Machine-learning estimates, not calculations

compound; symmetry; case; theory; remark; result
anatase titania; -; interstitial carbon atom complexed with an interstitial hydrogen atom; ML-DFT-HSE06; shallow levels aren't counted; trap level Et − Ev (5+/3+) 2.78 eV
zinc-blende CdTe; F-43m; Ag on Cd's site next to P on Te's site; ML-estimated DFT-HSE06; -; binding energy Eb (Ag_Cd (q = -1) + P_Te (q = +1) ⇌ (Ag_Cd–P_Te) (q = 0), energy cost of separating the pair) 0.58 eV